Please note that all values here are machine-learned estimates of the indicated method's results, not actual calculations or measurements. Some random noise has been added.

Note on the Cl–Mn complex (Cl_i–Mn_In) in zinc-blende indium(III) phosphide (F-43m, No. 216): E_b (neutral defects, energy cost of separating the pair) with estimated HSE06 is 0.6 eV.
At the estimated HSE06 level, the pair binding energy (neutral pair from neutral constituents, energy released on pairing) for the C–W complex (C_i–W_Al) in rhombohedral LaAlO3 (#167) is 2.67 eV.
Note on a missing indium atom paired with substitutional sulfur on the arsenic site in CuAu-I ordered In0.5Ga0.5As (P-4m2, an ordered alloy): complex binding energy (energy released on pairing) for neutral pair from neutral constituents with estimated HSE06 is 1.36 eV.
Property: binding energy E_b (neutral pair from neutral constituents, positive means attraction); system: a defect pair of substitutional Fe on the Ga site and a Ga vacancy defect in CuAu-I ordered In0.5Ga0.5As (ordered arrangement of the alloy atoms); estimated HSE06 value: about 0.88 eV.
For the chromium–sodium complex (Cr_i–Na_i) in rutile GeO2 (#136), the binding energy E_b (positive if bound) for neutral defects at the estimated HSE06 level of theory is 1.0 eV.
This section concerns a pair made of Sb on the La site and interstitial H in hexagonal La2O3, whose binding energy (neutral pair from neutral constituents, energy released on pairing) in estimated HSE06 is 1.3 eV.
